At the ML-r2SCAN+rVV10 with HSE06 band edges level, a SnO(001)/K2PtS2(011) stack shows a valence band step from K2PtS2 to SnO of 0.27 eV. At the ML-r2SCAN+rVV10 with HSE06 band edges level, Cm AlGa3N4(010) [wurtzite (11-20)] on I4/mmm Sr4As2O(001), fit 2 shows a valence band step from Sr4As2O to AlGa3N4 of -1.71 eV. At the ML-r2SCAN+rVV10 with HSE06 band edges level, Fm-3m GeTe(110) on C2/c Al2Ge2O7(110) shows a valence band step from Al2Ge2O7 to GeTe of 4.34 eV. At the ML-r2SCAN+rVV10 with HSE06 band edges level, a Bi12SiO20(100)/RbHoSe2(10-14) stack (remark: 4f levels left out) shows a valence band step from RbHoSe2 to Bi12SiO20 of -1.69 eV. According to ML-r2SCAN+rVV10 with HSE06 band edges, Fm-3m AgBr(100) on I-42d ZnSiAs2(110), fit 2 has a valence band step from ZnSiAs2 to AgBr of -0.89 eV. At the ML-r2SCAN+rVV10 with HSE06 band edges level, P42/nmc ZrO2(001) on F-43m BP(110) shows a valence band step from BP to ZrO2 of -3.83 eV. According to ML-r2SCAN+rVV10 with HSE06 band edges, an AgAuF4(112)/BeSe(110) stack, fit 2 has a valence band step from BeSe to AgAuF4 of -1.15 eV. At the ML-r2SCAN+rVV10 with HSE06 band edges level, a tetragonal ZrO2(001)/NaHF2(01-12) stack shows a valence band step from NaHF2 to ZrO2 of 2.55 eV. According to ML-r2SCAN+rVV10 with HSE06 band edges, a RbIO3(11-20)/MgSe2(100) stack has a valence band step from MgSe2 to RbIO3 of -1.94 eV. At the ML-r2SCAN+rVV10 with HSE06 band edges level, a SnS(100)/Ba2TiO4(10-1) stack shows a valence band step from Ba2TiO4 to SnS of 2.78 eV. According to ML-r2SCAN+rVV10 with HSE06 band edges, a HfSe2(0001)/Nb2O5(001) stack has a valence band step from Nb2O5 to HfSe2 of 2.97 eV. According to ML-r2SCAN+rVV10 with HSE06 band edges, P-3m1 SrMg2N2(0001) on P21/c SrNb2O6(010) has a valence band step from SrNb2O6 to SrMg2N2 of 2.96 eV. At the ML-r2SCAN+rVV10 with HSE06 band edges level, a Ba3P4(010)/SrCN2(01-12) stack shows a valence band step from SrCN2 to Ba3P4 of 1.96 eV. At the ML-r2SCAN+rVV10 with HSE06 band edges level, a RbI(100)/BaSnO3(110) stack, fit 4 shows a valence band step from BaSnO3 to RbI of 0.90 eV. According to ML-r2SCAN+rVV10 with HSE06 band edges, Fm-3m BaF2(111) on I-43m Ca4Al6O13(100) has a valence band step from Ca4Al6O13 to BaF2 of -2.25 eV. According to ML-r2SCAN+rVV10 with HSE06 band edges, a ZnSiN2(010)/KYS2(10-14) stack has a valence band step from KYS2 to ZnSiN2 of -0.37 eV. At the ML-r2SCAN+rVV10 with HSE06 band edges level, a MgO(100)/CoCr2O4(100) stack shows a valence band step from CoCr2O4 to MgO of -0.01 eV. According to ML-r2SCAN+rVV10 with HSE06 band edges, a Ga2AsP(100) [zincblende (110)]/SrHfO3(001) stack has a valence band step from SrHfO3 to Ga2AsP of 3.62 eV. According to ML-r2SCAN+rVV10 with HSE06 band edges, a MgNb2O6(010)/CaMg2Sb2(0001) stack has a valence band step from CaMg2Sb2 to MgNb2O6 of -4.53 eV. At the ML-r2SCAN+rVV10 with HSE06 band edges level, a hexagonal MoTe2(0001)/ZnO(10-10) stack shows a valence band step from ZnO to MoTe2 of 1.39 eV. According to ML-r2SCAN+rVV10 with HSE06 band edges, an AlPO4(0001)/MgWO4(010) stack, fit 2 has a valence band step from MgWO4 to AlPO4 of 0.16 eV. According to ML-r2SCAN+rVV10 with HSE06 band edges, a PbS(100)/CaCN2(01-12) stack has a valence band step from CaCN2 to PbS of 1.39 eV. According to ML-r2SCAN+rVV10 with HSE06 band edges, P21/m Zn3Mo2O9(101) on R-3c ScBO3(10-11) has a valence band step from ScBO3 to Zn3Mo2O9 of 0.50 eV. According to ML-r2SCAN+rVV10 with HSE06 band edges, a ZnGeO3(0001)/SrAu2O4(110) stack has a valence band step from SrAu2O4 to ZnGeO3 of -1.14 eV. According to ML-r2SCAN+rVV10 with HSE06 band edges, a BaB2Se6(001)/SrS(100) stack, fit 2 has a valence band step from SrS to BaB2Se6 of -0.63 eV. At the ML-r2SCAN+rVV10 with HSE06 band edges level, a Li3NbO4(100)/cubic SrZrO3(100) stack shows a valence band step from SrZrO3 to Li3NbO4 of -0.82 eV. According to ML-r2SCAN+rVV10 with HSE06 band edges, a rhombohedral Ga2O3(10-11)/KErS2(0001) stack (remark: 4f levels left out) has a valence band step from KErS2 to Ga2O3 of -4.09 eV. At the ML-r2SCAN+rVV10 with HSE06 band edges level, I-42d AgAlSe2(101) on I-42d AgInTe2(001) shows a valence band step from AgInTe2 to AgAlSe2 of -0.81 eV. According to ML-r2SCAN+rVV10 with HSE06 band edges, a RbF(100)/RuAs2(010) stack has a valence band step from RuAs2 to RbF of -2.00 eV. At the ML-r2SCAN+rVV10 with HSE06 band edges level, a Cu2CdGeTe4(103)/HgCdTe2(100) [zincblende (110)] stack shows a valence band step from HgCdTe2 to Cu2CdGeTe4 of 0.26 eV. According to ML-r2SCAN+rVV10 with HSE06 band edges, a SmSF(001)/SnO(001) stack (remark: 4f levels left out) has a valence band step from SnO to SmSF of -1.98 eV. At the ML-r2SCAN+rVV10 with HSE06 band edges level, a KGa3(112)/Si(100) stack, fit 3 shows a valence band step from Si to KGa3 of 0.44 eV.